Surrogate-model predictions for materials that may not exist (not first-principles results)

Compound; Symmetry; Theory; Lowest plasma frequency [eV]
Cu2Pd3Ti2; P-3, No. 147; ML-DFT (r2SCAN); 2.28
Rh6Sb4Sc; P-6m2, No. 187; ML-DFT (r2SCAN); 2.43
Ag2Pd8Zn; Immm, No. 71; ML-DFT (r2SCAN); 3.70
Te2PtZn4Al3; P-4m2; ML-DFT (r2SCAN); 2.43
DyAuGe; P63mc; ML-DFT (r2SCAN); 0.85
AlCuIrS4; Imma, No. 74; ML-DFT (r2SCAN); 1.50
Al3Fe6Hf2Li3; P4/mmm, No. 123; ML-DFT (r2SCAN); 1.42
AgAu6In; P4/mmm, No. 123; ML-DFT (r2SCAN); 7.55
La6Ni3Sn4Bi8; P-4m2; ML-r²SCAN+rVV10; 1.26
Al3NiZr2; P6_3/mmc, No. 194; ML-DFT (r2SCAN); 2.51
CoZr2Zn2; Cmcm; ML-DFT (r2SCAN); 1.72
As4Ca2Cu3Y; P-4m2, No. 115; ML-DFT (r2SCAN); 0.71
NbNi2Pt3; P4/mmm, No. 123; ML-DFT (r2SCAN); 3.37
As2AuCaMg; P4/nmm, No. 129; ML-DFT (r2SCAN); 1.25
Al2Ir2Y; P4/nmm, No. 129; ML-DFT (r2SCAN); 3.36
AgPt5Sc2Y2; P4/mbm, No. 127; ML-DFT (r2SCAN); 3.01
C2P2U; P4/mbm, No. 127; ML-DFT (r2SCAN); 1.17
C2HfTm2Zr3; P1, No. 1; ML-DFT (r2SCAN); 1.64
Mg2Rh2Sc; P4/mbm; ML-DFT (r2SCAN); 3.21
Ag6Mg2Zn3; C2/m, No. 12; ML-DFT (r2SCAN); 6.71
FGa15Ir2Nb12; C2/m, No. 12; ML-DFT (r2SCAN); 1.92
SrAl2Bi2; Cmcm; ML-r²SCAN+rVV10; 1.13
δ-NbNi3; -; ML-DFT (r2SCAN); 2.67
CeCu4Mg8; I4/mmm, No. 139; ML-DFT (r2SCAN); 3.24